Estimates for ideal, clean interfaces

According to ML-r2SCAN+rVV10, P-1 Nb2Se9(001) on F-43m ZnSe(110) has a work of separation of 0.3 J/m².